Values estimated by a neural network for materials that may not exist (not first-principles results)

According to ML-hybrid DFT (HSE06), Ca3SnO4 [R-3m, No. 166] has an estimated bandgap energy of 2.3 eV. At the ML-GW (G0W0@r2SCAN) level, MoNSeO7 [P-1] shows an estimated bandgap energy of 4.5 eV. According to ML-hybrid DFT (HSE06), Li2MnCl4 [Pbam] has an estimated bandgap energy of 5.2 eV. According to ML-GW (G0W0@HSE06), AgTaAs2O6(As2O7) [P212121, No. 19] has an estimated bandgap energy of 5.0 eV. According to ML-hybrid DFT (HSE06), Li6ON2F3 [C2/m] has an estimated bandgap energy of 2.0 eV. According to ML-GW (G0W0@r2SCAN), GaNbMoO7 [Pc] has an estimated bandgap energy of 3.7 eV. At the ML-HSE06 with spin-orbit coupling level, GeSb3Se2 [C2/m, No. 12] shows an estimated bandgap energy of 0.0 eV. At the ML-hybrid DFT (HSE06) level, MnN2O4·2H2O [C2/c, No. 15] shows an estimated bandgap energy of 3.6 eV. At the ML-hybrid DFT (HSE06) level, AgHfAlO4 [Pnma, No. 62] shows an estimated bandgap energy of 3.6 eV. At the ML-hybrid DFT (HSE06) level, Li3Co2H9 [P63/mmc, No. 194] shows an estimated bandgap energy of 2.9 eV. At the ML-hybrid DFT (HSE06) level, Sc2H2Br3Cl [P3m1, No. 156] shows an estimated bandgap energy of 3.7 eV. At the ML-hybrid DFT (HSE06) level, Sr3WO6 [P21/c] shows an estimated bandgap energy of 4.5 eV. According to ML-PBE0, NiNb2O6 [P1, No. 1] has an estimated bandgap energy of 4.6 eV. At the ML-hybrid DFT (HSE06) level, Mn6TiO12 [Pm, No. 6] shows an estimated bandgap energy of 1.8 eV. At the ML-hybrid DFT (HSE06) level, BaLuCo4Se7 [I-42d] shows an estimated bandgap energy of 1.4 eV. According to ML-hybrid DFT (HSE06), Cs2Sr3Ag12Sn3S16 [I222, No. 23] has an estimated bandgap energy of 1.5 eV. According to ML-hybrid DFT (HSE06), NaNdTe4 [P4/nbm, No. 125] (remark: 4f levels left out) has an estimated bandgap energy of 0.6 eV. According to ML-hybrid DFT (HSE06), CuCd2SO6 [C2/c, No. 15] has an estimated bandgap energy of 3.4 eV. At the ML-hybrid DFT (HSE06) level, YAu3O6 [P63/mmc, No. 194] shows an estimated bandgap energy of 2.9 eV. At the ML-hybrid DFT (HSE06) level, NaLiBiF8 [C2/m, No. 12] shows an estimated bandgap energy of 3.6 eV. At the ML-hybrid DFT (HSE06) level, PdAu4Ag2 [Cmmm, No. 65] shows an estimated bandgap energy of 0.0 eV. According to ML-hybrid DFT (HSE06), Ba3Cr2O8 [P1, No. 1] has an estimated bandgap energy of 2.2 eV. According to ML-hybrid DFT (HSE06), Cd2AuBr5 [P1, No. 1] has an estimated bandgap energy of 3.1 eV. According to ML-hybrid DFT (HSE06), BaIn2PaBr8 [P2/m] has an estimated bandgap energy of 2.9 eV.